Estimated by a model fitted to DFT

1. rhombohedral LaAlO3, vacancy left by a missing Al atom and a single Sn atom replacing Al side by side: surrogate HSE06 binding energy (positive if they attract) (Sn_Al(+1) + v_Al(+1) → Sn_Al–v_Al(+2)) 0.21 eV
2. monoclinic ZrO2 (space group P21/c), Ba on Zr's site next to F on O's site: surrogate HSE06 binding energy (positive if they attract) (Ba_Zr(0) + F_O(+1) → Ba_Zr–F_O(+1)) 0.61 eV
3. monoclinic HfO2 (space group P21/c), interstitial vanadium neighboring interstitial N: ML-estimated DFT-HSE06 complex binding energy for (N_i-vanadium_i)[+5] formed from N_i[+2] + vanadium_i[+3] (positive if bound) -1.08 eV
4. wurtzite ZnO (space group P63mc), complex of a Mg_Zn substitution and tellurium at an oxygen site: ML-HSE06 neutral-state association energy -0.11 eV
5. diamond-cubic Ge, nearest-neighbour configuration of substitutional Sn on the Ge site and one Au atom in place of a host Ge atom: ML-HSE06 binding energy of the complex formed via Au_Ge(-1) + Sn_Ge(0) → Au_Ge–Sn_Ge(-1) 0.18 eV
6. β-Ga2O3 (space group C2/m), As_O-C_i pair: surrogate HSE06 energy released by the reaction As_O(-1) + C_i(+1) → As_O–C_i(0) 0.8 eV
7. wurtzite GaN, nearest-neighbor pair of a Li atom at an interstitial site and Hf in place of one Ga atom: surrogate HSE06 pair binding energy at total charge +2 -0.39 eV
8. wurtzite AlN, Mg occupying one Al site paired with the C_i defect at nearest-neighbour distance: surrogate HSE06 binding energy (positive if they attract) (between neutral defects) 2.77 eV
9. α-quartz SiO2, complex of a single Si interstitial and Zn substituting for Si at nearest-neighbour separation: estimated HSE06 binding energy (positive if they attract) (Zn_Si(-1) + Si_i(+2) → Zn_Si–Si_i(+1)) 5.14 eV
10. InGaZnO4 (space group P2/m), Al on Ga's site next to Hf on Zn's site, an ordered alloy: ML-HSE06 binding energy (positive if they attract) (Al_Ga(0) + Hf_Zn(+2) → Al_Ga–Hf_Zn(+2)) 0.07 eV
11. zinc-blende GaAs (space group F-43m), Ga vacancy paired with interstitial Fe: ML-estimated HSE06 binding energy of the pair in charge state -1 1.58 eV
12. hafnon (HfSiO4), empty Si lattice site with a single Sn atom replacing Hf as its nearest neighbour: estimated HSE06 binding energy of the pair in charge state -1 0.44 eV